Throughout this document, values are a machine-learned model's estimates of what the named functional would produce, not calculations or measurements. Some random noise has been added.

For La on Sc's site next to interstitial Ru in cubic Sc2O3 (Ia-3), the pairing energy (neutral defects, energy released on pairing) expected from surrogate DFT-HSE06 is about 0.3 eV.
The surrogate DFT-HSE06 functional places the binding energy (energy released when two neutral defects form a neutral pair) for an adsorbed C atom next to Si occupying one Se site in WSe₂ monolayer at 2.8 eV.
For the complex binding energy for neutral pair from neutral constituents (positive means attraction) of Bi on N's site next to interstitial Ag in wurtzite GaN (P63mc), surrogate DFT-HSE06 yields about 0.63 eV.
Checked the surrogate DFT-HSE06 pair binding energy (neutral defects, energy released on pairing) for an interstitial vanadium atom complexed with N at the O position in copper oxide (Cu$_2$O) (Pn$\bar{3}$m) and got about 1.37 eV.
Evaluating the binding energy (cost of moving the two defects far apart, all species neutral) for an extra Co atom on the monolayer next to Si substituting for S in MoS₂ monolayer with surrogate DFT-HSE06 gives 2.5 eV.
The value we adopt for the surrogate DFT-HSE06 E_bind (neutral pair from neutral constituents, positive if bound) of the (N_O + Sb_Si) complex in tetragonal HfO₄Si (I4₁/amd) is 5.3 eV.
Going by surrogate DFT-HSE06, the complex binding energy for neutral defects (energy cost of separating the pair) for an Ag–vacancy defect pair (Agᵢ–V_As) in aluminium arsenide should be 2.4 eV.
If surrogate DFT-HSE06 is used for the nearest-neighbour configuration of Bi on the Mo sublattice and Si substituting for Mo in MoTe₂ monolayer, the resulting defect-pair binding energy (all species neutral, positive for attraction) is about 0.77 eV.
Based on surrogate DFT-HSE06, the binding energy of the complex for neutral pair from neutral constituents (energy released on pairing) for the Zn<sub>i</sub>–Na<sub>B</sub> center in cubic BAs is estimated at 4.1 eV.
Based on surrogate DFT-HSE06, the binding energy (neutral defects, positive = bound) for the W_i–C_W complex in 2H-WSe2 (P6_3/mmc) is estimated at 6.14 eV.
At the surrogate DFT-HSE06 level, the binding energy (positive = bound) for neutral defects for the Cu-W pair (Cu_Si–W_Hf) in hafnium(IV) silicate (I4₁/amd) is about 2.9 eV.
The surrogate DFT-HSE06 number for the Eb for neutral pair from neutral constituents (positive means attraction) of Ca on Ga's site next to interstitial Nb in CuAu-I ordered InGaAs2 (P-4m2, an ordered alloy) is 1.3 eV.
The short answer is that the surrogate DFT-HSE06 pair binding energy (neutral defects, positive if bound) for As on O's site next to interstitial Na in rutile SnO2 (P42/mnm) is 1.56 eV.
Based on surrogate DFT-HSE06, the pair binding energy for neutral pair from neutral constituents (positive means attraction) for the H<sub>O</sub>–Na<sub>i</sub> pair in rutile SnO<sub>2</sub> is estimated at about 1.04 eV.
